Machine-learning estimates, not calculations

1. Hf0.5Zr0.5O2 in hafnia's polar orthorhombic form, with Hf and Zr in alternate (001) planes, V_Zr-O_i pair: estimated HSE06 energy gain upon v_Zr(-4) + O_i(0) → v_Zr–O_i(-4) 1.28 eV
2. B4 ZnO, nearest-neighbor pair of a Cl atom at an interstitial site and In replacing a Zn atom: ML-HSE06 complex binding energy with E_F at mid-gap -0.57 eV
3. diamond, complex of a F interstitial and interstitial H: estimated HSE06 stabilization energy of the pair in F_i(-1) + H_i(+1) → F_i–H_i(0) 2.63 eV
4. beta-Ga2O3, nearest-neighbor pair of a Mn_i interstitial and Ba substituting for Ga: estimated HSE06 Fermi-level-dependent binding energy at the host's own trapped hole's level -0.09 eV
5. rutile GeO2, Nb substituting for Ge directly beside As on the Ge sublattice: ML-HSE06 binding energy of the pair in charge state 0 1 eV
6. germanium, Sn on Ge's site next to Te on Ge's site: ML-estimated HSE06 charge-neutral pair binding energy 0.06 eV
7. anatase TiO2, P at a site normally held by Ti next to one Mn atom in place of a host Ti atom: ML-estimated HSE06 binding energy (attraction positive) for Mn_Ti(+1) + P_Ti(+1) → Mn_Ti–P_Ti(+2) 0.23 eV
8. α-GaN, nearest-neighbour configuration of Te occupying one N site and a single Zn atom replacing Ga: ML-HSE06 binding energy for E_F pinned at the conduction band's bottom 0.96 eV
9. 4H-SiC in P63mc, nearest-neighbour pair of the P-on-C substitution and substitutional Te on the C site: surrogate HSE06 pair binding energy for a Fermi level at the valence band's top -0.91 eV
10. θ-Al2O3, interstitial Fe next to interstitial O: ML-predicted HSE06 energy lowering upon pairing, Fe_i(0) + O_i(-2) → Fe_i–O_i(-2) 0.56 eV
11. SiGe, ordered as zinc blende (the real alloy is random), one Cr atom in an interstitial position and As at a site normally held by Si on neighbouring sites: surrogate HSE06 binding energy of the complex formed via As_Si(+1) + Cr_i(0) → As_Si–Cr_i(+1) 0.18 eV
12. romarchite (SnO), tin vacancy beside a B_Sn substitution: ML-estimated HSE06 binding energy for B_Sn(+1) + v_Sn(-2) → B_Sn–v_Sn(-1) 1.05 eV
13. h-BN in P63/mmc, C on N's site next to Hf on B's site: ML-HSE06 complex binding energy with E_F at the conduction band's bottom -0.45 eV
14. monoclinic ZrO2, complex of F replacing an O atom and W substituting for Zr: estimated HSE06 charge-conserving binding energy for F_O(+1) + W_Zr(-1) → F_O–W_Zr(0) 0.3 eV
15. diamond cubic Si in Fd-3m, extra, interstitial Cl atom paired with a Li atom at an interstitial site: surrogate HSE06 complex binding energy with E_F at the valence band's top -0.04 eV
16. rock-salt MgO, single Ni interstitial next to substitutional Cu on the Mg site: ML-HSE06 binding energy at E_F = mid-gap 0.84 eV